Surrogate-model predictions

Q: What does surrogate r2SCAN+rVV10 give for F-43m NiMnSb(110) on top of P42/mnm TiO2(110) (remark: this method failed a lab check: work of separation)?
A: The W_sep is 1.2 J m-2.

Q: What does surrogate r2SCAN+rVV10 give for I4/mcm Mo2B(001) on top of I4/m Zr5Te4(110)?
A: The W_sep is 2.2 J m-2.

Q: What does surrogate r2SCAN+rVV10 give for P63/mmc Nb4AlC3(0001) on P-31m Ta2N(0001)?
A: The W_sep is 5.9 J m-2.

Task: estimate the surrogate r2SCAN+rVV10 result for Pm-3m Ti3AlN(100) on top of Pmna PdP2O6(010) (remark: this method failed a lab check: work of separation).
Answer: W_sep 1.6 J m-2

Q: What does surrogate r2SCAN+rVV10 give for P4/mmm CoPt(101) on top of R-3m Sr2NI(10-14) (remark: this method failed a lab check: work of separation)?
A: The W_sep is 1.1 J m-2.

Q: What does surrogate r2SCAN+rVV10 give for P-3m1 BaMg2Bi2(10-11) on top of I-42m Zr3GeO8(101)?
A: The W_sep is 1.4 J m-2.

Q: What does surrogate r2SCAN+rVV10 give for P6322 Ni3N(0001) on top of Pm-3m ScPd3(110)?
A: The W_sep is 3.5 J m-2.

Q: What does surrogate r2SCAN+rVV10 give for Fm-3m Co2MnSi(110) on P63/mcm Hf5Si3(10-10)?
A: The W_sep is 4.1 J m-2.